Surrogate-model predictions

We ran ML-DFT-HSE06 on the Ba_{W}–Mnᵢ complex in 2H-tungsten disulfide (remark: shallow levels aren't counted) and found that its (0/-) defect level above the top of the valence band is 1.43 eV.
When the La_{Al}–Li_{Al} complex in α-alumina (R3̄c) is calculated with estimated DFT-HSE06 (remark: shallow levels aren't counted), the (0/-) defect level below the bottom of the conduction band is 6.4 eV.
We ran ML-estimated DFT-HSE06 on diffusion of interstitial P in β-gallium oxide (1- charge state) and found that its migration barrier is 0.95 eV.
When Ti on Cu's site next to Zr on Cu's site in Cu2O (Pn-3m) is calculated with surrogate DFT-HSE06, the complex binding energy (isolated defects minus complex) for (Ti_{Cu}–Zr_{Cu})⁺ from Ti_{Cu}⁺ + Zr_{Cu}⁰ is 0.29 eV.
We ran ML-predicted DFT-HSE06 on the C_{Ga}–Y_{Ga} complex in wurtzite gallium nitride (P6₃mc) and found that its complex binding energy (isolated defects minus complex) for neutral defects is 0.75 eV.
When I on P's site next to Ti on Ga's site in zinc-blende GaP (F-43m) is calculated with ML-DFT-HSE06, the complex binding energy (isolated defects minus complex) for (I_{P}–Ti_{Ga})²⁺ from I_{P}²⁺ + Ti_{Ga}⁰ is 0.41 eV.
We ran ML-predicted DFT-HSE06 on the Vac_{Si}–Cᵢ complex in zinc blende Si₀.₅Ge₀.₅ (modeled as an ordered alloy) and found that its complex binding energy (isolated defects minus complex) for EF at midgap is 2.25 eV.
When C on Ga's site next to N on As's site in CuAu-I ordered InGaAs2 (P-4m2) (an ordered alloy) is calculated with surrogate DFT-HSE06, the complex binding energy (isolated defects minus complex) for neutral defects is 0.06 eV.